Estimates, from a fitted model

Columns: ML-estimated H_V [gigapascals]; ML-estimated formation enthalpy [eV/atom]
Al3Ce5: 2.21 -0.39
Zr5Ge2Mo12C15: 12.5 -0.40
Y2Hf2CoGe4: 6.7 -0.9
NdMn2Ge2: 4.65 -0.58
Pd0.96Pt0.02Bi1.02Ag0.03Se0.94S0.018Y0.002: 2.76 -0.39
Fe2NiSn: 3.31 -0.10
BaNb2Tl2Sn2O13: 6.8 -2.2
HgBi2Te2S2: 0.68 -0.25
Ho5GeB2: 4.56 -0.56
Fe2Hf0.79Nb0.21: 11.0 -0.25
Cs9TmTe6: 0.58 -1.3
Hf2CO [P63/mmc, #194]: 15.8 -2.0
Nb2In0.86Pb0.14C: 3.95 -0.45
SbPSe4: 0.88 -0.17
Mn0.4Ni0.6: 3.50 -0.16
CoGeNiPt: 3.21 -0.28
CsDy2CuS4: 2.79 -1.9
Ti3Si: 11.5 -0.52
PtTe4C: 1.77 0.04
Ba2LiInGe2: 2.73 -0.60
CeMn1.6Pt0.4Si2: 6.8 -0.71
RbH2AsO4 [I-42d, #122]: 1.42 -1.5
P3W7: 12.6 -0.25
AgIr [Pm-3m, #221]: 2.21 0.33